According to ML-r2SCAN, molybdenum containing dissolved titanium at 700 kelvin has a free energy change per solute atom on segregation from the bulk to grain boundaries of -0.10 eV.